Estimated by a model fitted to DFT

Within ML-predicted DFT-r2SCAN, Sc diffusing interstitially in wurtzite beryllia [P6₃mc, #186] (q=+3) is found to have a migration barrier of 2.06 eV.
Within estimated DFT-HSE06, B on Al's site next to Hf on Al's site in α-Al2O3 [R-3c] is found to have a pairing energy ((B_Al–Hf_Al)²⁻ from B_Al²⁻ + Hf_Al⁰, > 0 is attractive) of 2.12 eV.
Within ML-DFT-HSE06, a nearest-neighbor Oᵢ–Al_Hf pair in baddeleyite-type hafnium dioxide (remark: shallow levels aren't counted) is found to have a (-/0) thermodynamic transition level above the valence band edge of 1.48 eV.
A nearest-neighbor Ni_W–Fe_W pair in 2H-tungsten(IV) selenide was studied in ML-DFT-HSE06 (remark: shallow levels aren't counted), where its (2-/-) thermodynamic transition level above the valence band edge equals 1.24 eV.
Sc on Si's site next to interstitial N in 4H-SiC [P63mc] was studied in ML-estimated DFT-HSE06 (remark: shallow levels aren't counted), where its (-/0) thermodynamic transition level above the valence band edge equals 1.58 eV.
Within surrogate DFT-r2SCAN, Pt diffusing interstitially in rutile germanium oxide [P4₂/mnm, #136] (q=+2) is found to have a migration barrier of 1.22 eV.
A nearest-neighbor Oᵢ–Cd_Zr pair in baddeleyite (zirconium oxide) was studied in surrogate DFT-HSE06 (remark: shallow levels aren't counted), where its (4-/2-) thermodynamic transition level below the conduction band edge equals 2.35 eV.
Mn on Al's site next to Te on N's site in wurtzite AlN [P63mc] was studied in ML-estimated DFT-HSE06 (remark: shallow levels aren't counted), where its (+/2+) thermodynamic transition level above the valence band edge equals 1.01 eV.
Within surrogate DFT-HSE06, B at the Zn position next to Li at the Zn position in monoclinic indium gallium zinc oxide (InGaZnO4) [P2/m, #10] (an ordered alloy) is found to have a pairing energy (neutral pair from neutral constituents, > 0 is attractive) of 2.92 eV.
B on Ga's site next to Ni on Ga's site in wurtzite GaN [P63mc] was studied in ML-estimated DFT-HSE06 (remark: shallow levels aren't counted), where its (0/+) thermodynamic transition level above the valence band edge equals 0.29 eV.
Within estimated DFT-r2SCAN, migration of the Se_F–V_F pair in fluorite-type calcium difluoride [Fm3̄m, #225] (q=+2) is found to have a migration barrier of 2.03 eV.
C diffusing interstitially in bixbyite indium sesquioxide [Ia3̄, #206] (q=+4) was studied in estimated DFT-HSE06, where its migration barrier equals 1.81 eV.
A nearest-neighbor Feᵢ–As_Si pair in diamond cubic elemental silicon [Fd3̄m, #227] was studied in ML-DFT-HSE06 (remark: shallow levels aren't counted), where its (0/+) thermodynamic transition level above the valence band edge equals 1.05 eV.
A nearest-neighbor S_O–F_O pair in alpha-quartz silicon dioxide was studied in surrogate DFT-HSE06 (remark: shallow levels aren't counted), where its (+/2+) thermodynamic transition level above the valence band edge equals 0.49 eV.
A nearest-neighbor V_Zr–Mg_Zr pair in monoclinic HfZrO₄ (hafnium zirconate) [Pc, #7] (chemically ordered alloy) was studied in estimated DFT-HSE06 (remark: shallow levels aren't counted), where its (3-/2-) thermodynamic transition level below the conduction band edge equals 3.59 eV.
A nearest-neighbor Hᵢ–Al_Mo pair in 2H-molybdenum(IV) sulfide was studied in surrogate DFT-HSE06, where its pairing energy (E_F at the CBM, > 0 is attractive) equals 0.81 eV.
Within ML-DFT-HSE06, a nearest-neighbor Naᵢ–Te_P pair in zinc-blende gallium(III) phosphide is found to have a pairing energy (E_F at the CBM, > 0 is attractive) of -0.19 eV.
Within ML-predicted DFT-HSE06, a nearest-neighbor Znᵢ–Liᵢ pair in wurtzite zinc(II) oxide [P6₃mc, #186] is found to have a pairing energy ((Liᵢ–Znᵢ)³⁺ from Liᵢ⁺ + Znᵢ²⁺, > 0 is attractive) of -0.82 eV.
Ag on Y's site next to Na on Y's site in cubic Y2O3 [Ia-3] was studied in ML-predicted DFT-HSE06, where its pairing energy ((Ag_Y–Na_Y)³⁻ from Ag_Y⁻ + Na_Y²⁻, > 0 is attractive) equals -0.14 eV.
Within ML-estimated DFT-HSE06, a nearest-neighbor Naᵢ–O_P pair in zinc-blende indium(III) phosphide is found to have a pairing energy ((O_P–Naᵢ)²⁺ from O_P⁺ + Naᵢ⁺, > 0 is attractive) of -0.16 eV.
Cd on Zn's site next to Ga on S's site in zinc-blende ZnS [F-43m] was studied in surrogate DFT-HSE06 (remark: shallow levels aren't counted), where its (-/0) thermodynamic transition level above the valence band edge equals 1.78 eV.
Within estimated DFT-HSE06, a nearest-neighbor Zr_Ga–Cd_Ga pair in β-gallia [C2/m, #12] (remark: shallow levels aren't counted) is found to have a (0/+) thermodynamic transition level below the conduction band edge of 3.62 eV.